Surrogate-model predictions

BaNbO$_{3}$(110)/WSi$_{2}$(001) | ML-estimated r2SCAN+rVV10 | work per unit area to separate the interface into two free surfaces 1.77 J m-2